Properties predicted by machine learning for known or invented materials (not calculations).

Within ML-r2SCAN, K<sub>2</sub>Tl<sub>2</sub>CdF<sub>6</sub> in C2/m (remark: without LO-TO splitting) is found to have a highest zone-center phonon of 353 cm-1.

Within ML-r2SCAN+U, Ni2BiSbO5 in P4/ncc (remark: without LO-TO splitting) is found to have a highest zone-center phonon of 695 cm-1.

Within ML-r2SCAN+rVV10, K2LiAlAs2 in Cmce (remark: without LO-TO splitting) is found to have a highest zone-center phonon of 402 cm-1.

Ga<sub>4</sub>SnS<sub>4</sub> in Pa-3 was studied in ML-HSEsol (remark: without LO-TO splitting), where its highest zone-center phonon equals 369 cm-1.

Sr<sub>3</sub>Te<sub>2</sub>S in P2<sub>1</sub>2<sub>1</sub>2<sub>1</sub> was studied in ML-r2SCAN+rVV10 (remark: without LO-TO splitting), where its highest zone-center phonon equals 223 cm-1.

Within ML-r2SCAN, Fe<sub>4</sub>Nb<sub>18</sub>O<sub>51</sub> in C2/m (remark: without LO-TO splitting) is found to have a highest zone-center phonon of 968 cm-1.

Within ML-r2SCAN, YNiWO<sub>6</sub> in Pna2<sub>1</sub> (remark: without LO-TO splitting) is found to have a highest zone-center phonon of 849 cm-1.

Within ML-r2SCAN, Ti<sub>3</sub>Sn in Pm-3n (remark: without LO-TO splitting) is found to have a highest zone-center phonon of 264 cm-1.